{"formula": "ML HfS2 in contact with Co(0001)", "xc": "ML-r2SCAN+rVV10", "unrelaxed work of separation [J/m²]": 1.17}
{"formula": "monolayer Sb2Te3 on WSi2(110)", "xc": "ML-r2SCAN+rVV10", "unrelaxed work of separation [J/m²]": 1.38}
{"formula": "monolayer ZrS2 on VTe2", "xc": "ML-r2SCAN+rVV10", "unrelaxed work of separation [J/m²]": 0.28}
{"formula": "monolayer WS2 on Ni(111)", "xc": "ML-r2SCAN+rVV10", "unrelaxed work of separation [J/m²]": 1.23}